# Estimates from a network trained on simulations for possibly hypothetical materials (not first-principles results)

Q: What does ML-r2SCAN meta-GGA give for tetragonal Rb$_2$BaTa$_2$O$_7$ (I4/mmm)?
A: The CBM effective mass is 0.5 mₑ.

Q: What does ML-r2SCAN+rVV10 give for tetragonal CaIn$_2$Te$_4$ (I$\bar{4}$)?
A: The CBM effective mass is 0.5 mₑ.

Q: What does ML-r2SCAN meta-GGA give for cubic Cs$_2$LiYF$_6$ (Fm$\bar{3}$m)?
A: The CBM effective mass is 0.6 mₑ.

Q: What does ML-r2SCAN meta-GGA give for orthorhombic Rb$_2$SGeO$_4$ (Pmmn)?
A: The CBM effective mass is 1.4 mₑ.

Q: What does ML-r2SCAN meta-GGA give for orthorhombic Cs$_2$ZnTe$_2$ (Ibam)?
A: The CBM effective mass is 0.8 mₑ.

Q: What does ML-r2SCAN+U give for LiMnHN3O10 (P-1)?
A: The CBM effective mass is 14 mₑ.

Task: estimate the ML-r2SCAN+rVV10 result for tetragonal potassium tetrachloroiodate (I4/mcm).
Answer: CBM effective mass 1.2 mₑ

Q: What does ML-r2SCAN+U give for Ce2Zr2O7 (Fd-3m)?
A: The CBM effective mass is 7 mₑ.

Q: What does ML-r2SCAN meta-GGA give for orthorhombic GaAl$_4$P$_5$ (Imm2)?
A: The CBM effective mass is 0.4 mₑ.

Task: estimate the ML-r2SCAN meta-GGA result for Hf2Pd2AlBi (I-42d).
Answer: CBM effective mass 0.6 mₑ

Q: What does ML-r2SCAN+rVV10 give for monoclinic Sr$_3$MgN$_2$I$_2$ (Cm)?
A: The CBM effective mass is 0.5 mₑ.

Task: estimate the ML-r2SCAN+rVV10 result for monoclinic Si$_3$H$_2$F$_3$N$_3$S (P2$_1$/c).
Answer: CBM effective mass 0.8 mₑ

Task: estimate the ML-r2SCAN meta-GGA result for monoclinic NaLi$_2$YO$_3$ (P2$_1$/c).
Answer: CBM effective mass 0.6 mₑ

Q: What does ML-r2SCAN meta-GGA give for SmEr(AsO4)2 (P-3m1)?
A: The CBM effective mass is 0.5 mₑ.

Q: What does ML-r2SCAN+rVV10 give for Cs4NaSc2CuAs4 (P2_1/c, monoclinic)?
A: The CBM effective mass is 1.4 mₑ.

Q: What does ML-r2SCAN meta-GGA give for monoclinic BaP$_2$TeO$_8$ (C2/m)?
A: The CBM effective mass is 1.6 mₑ.

Q: What does ML-r2SCAN+rVV10 give for orthorhombic cesium tetrathioarsenate (Pnma)?
A: The CBM effective mass is 1.2 mₑ.

Task: estimate the ML-r2SCAN meta-GGA result for monoclinic Rb$_2$SrHg$_2$O$_4$ (C2/m).
Answer: CBM effective mass 0.7 mₑ

Task: estimate the ML-r2SCAN meta-GGA result for tetragonal MgLaCuS$_3$ (P4$_2$/n).
Answer: CBM effective mass 0.8 mₑ

Q: What does ML-r2SCAN+rVV10 give for orthorhombic RbAgThSe$_3$ (Cmcm)?
A: The CBM effective mass is 1.2 mₑ.

Q: What does ML-r2SCAN+rVV10 give for Ti2Ru4SnGe (I41/amd)?
A: The CBM effective mass is 0.7 mₑ.

Q: What does ML-r2SCAN+rVV10 give for C10H18O2 (C2)?
A: The CBM effective mass is 4 mₑ.

Q: What does ML-r2SCAN meta-GGA give for tetragonal Rb$_3$BeH$_5$ (I4/mcm)?
A: The CBM effective mass is 1.0 mₑ.

Task: estimate the ML-r2SCAN meta-GGA result for Zr2As2O9 (P-421c).
Answer: CBM effective mass 1.4 mₑ